In place of calculations or measurements, all entries below give a machine-learned model's estimate of what the named method would yield. Some random noise has been added.

In the case of substitutional Zr on the Ga site adjacent to the Hf interstitial in zinc-blende GaAs, the pair binding energy (neutral charge states, negative if unbound) from ML-HSE06 is 1.38 eV.
We report the ML-HSE06 defect binding energy (pair and separate parts all uncharged, positive means bound) for the nearest-neighbour configuration of O on the N sublattice and an extra Hf atom between lattice sites in GaN as 0.4 eV.
Density functional theory with ML-HSE06 puts the binding energy (energy released when two neutral defects form a neutral pair) for Ru at a site normally held by Si as a nearest neighbour of a single Y atom replacing Si in SiGe, ordered as zinc blende (the real alloy is random) at 0.4 eV.
With exchange and correlation described by ML-HSE06, the pair stabilization energy (energy saved by combining two neutral defects into a neutral complex) for F substituting for O and Bi substituting for O on neighbouring sites in ZrO2 (P21/c) is 2.0 eV.
Based on ML-r2SCAN+rVV10, the relaxed interfacial work of separation for the Pb(001)/ζ-Fe2N-type Mo2C(101) boundary decorated with 12.6 C atoms per square nanometre (remark: this method has passed no lab check, and failed one on pairs that react) is estimated at 0.5 J/m².
For reference, the ML-HSE06 neutral-state binding energy for an extra Ta atom between lattice sites and substitutional F on the Ge site in adjacent positions in the SiGe (F-43m) lattice is about 2.5 eV.
The ML-HSE06 prediction for the pair binding energy (neutral charge states, negative if unbound) of an adsorbed Cu atom and one Re atom in place of a host W atom in adjacent positions in the monolayer WS2 lattice is 1.31 eV.
Evaluating the work of adhesion (energy per area to part the interface into relaxed surfaces, leaving the impurity where the energy is lower) for Pt(111)/rutile-type SnO2(101) with 3.7 atoms/nm² of O between film and substrate (remark: not checked against measurements) with ML-r2SCAN gives about 0.91 J/m2.
When Rh(111)/X1 oxyorthosilicate-type La2SiO5(100) with N at an areal density of 5.7 nm^-2 between film and substrate (remark: this method failed a lab check: a work of adhesion's change between two substrates) is treated with ML-r2SCAN+rVV10, the relaxed separation work (lower of the values for leaving the impurity on the film or on the substrate) is 0.7 J/m2.
For reference, the ML-r2SCAN best-site segregation energy for interstitial C at the buried interface of In-covered Ge(001) (remark: an idealized interface) is -2.5 eV.
Result for the F_i defect at the junction of ScSi and Si(111) (remark: an idealized interface), ML-r2SCAN level, interfacial segregation energy (energy at the preferred interface site, taking the semiconductor interior as zero): -1.9 eV.
What does ML-HSE06 give for the interstitial binding energy (relative to the existing neutral cluster and a distant neutral interstitial, positive if bound) of the defect in germanium made by adding Ag at an interstitial site to the S3V cluster? 2.54 eV.
For reference, the ML-HSE06 pair binding energy (energy of the isolated neutral defects minus that of the neutral pair) for the nearest-neighbour pair of Ni at an interstitial site and the Sc interstitial in GaAs (F-43m) is 1.2 eV.
With ML-r2SCAN, the interface segregation energy (lowest-energy interface site minus semiconductor bulk site) for the NiSi2/Ge(111) heterointerface hosting an extra H atom between lattice sites (remark: an idealized interface) is about -0.7 eV.
Going by ML-r2SCAN, the dopant segregation energy (best interface site relative to the semiconductor interior, negative if the interface is preferred) for the Ta_i defect at the interface of SiGe(110) with an overlayer of PdBi2 (remark: an idealized interface) should be -1.8 eV.
